Neural-network predictions for real and hypothetical materials

ML-DFT (r2SCAN) gives Na2AuP (space group Cmcm) an estimated VBM–CBM gap of 0.53 eV.